Estimates from a network trained on simulations for known or invented materials

Calculations on monoclinic LaYAg₂ in C2/m with ML-r²SCAN yield an interband ε2 (1.25 eV) of 28.0.
With ML-r²SCAN, we obtain for orthorhombic Sr₅CaSnH₈ in Cmcm a highest polar longitudinal frequency of 1203 cm-1.
With ML-r2SCAN+rVV10, we obtain for orthorhombic MgCoPt in Amm2 a size of the spin polarisation at Fermi level of 20.1 %.
With ML-r²SCAN, we obtain for Sr2Zn3ZrPd4 in P-4m2 a Debye temperature of 215 K.
With ML-r²SCAN, we obtain for cubic La₃Ag₄Ga₄ in I-43m a permittivity at 633 nm (ε1) of -3.0.
Calculations on P-3m1 SrMg2N2(0001) on Pa-3 RuTe2(100) with ML-r2SCAN+rVV10 with HSE06 band edges yield a conduction offset (film less substrate) of 2.60 eV.
With ML-r²SCAN, we obtain for orthorhombic Cr₆Ni₆PdPt in Pbcm a Debye temperature of 446 K.
Calculations on monoclinic As (arsenic) in C2/m with ML-r2SCAN+rVV10 yield an elastic constant (C12) of 16 GPa.
With ML-r2SCAN+rVV10, we obtain for tetragonal LiTl₂SbS₄ in I-4 a predicted band gap with spin-orbit coupling of 1.82 eV.
Calculations on a bromine vacancy (V(Br)) in triclinic TlRe₃As₄Br₂ in P-1 (in the growth that favours it most) with ML-r2SCAN+rVV10 with HSE06 band edges (remark: further charges may be stable) yield a formation energy with Fermi level at valence band top (charge 0) of 1.34 eV.
Calculations on trigonal HfV₃Ta₄Al₄ in P-3m1 with ML-GGA-PBEsol yield a net magnetic moment of 0.000 μB per atom.
Calculations on tetragonal NpCu₄Al₈ in I4/mmm with ML-r²SCAN yield an interband ε2 (5 eV) of 7.32.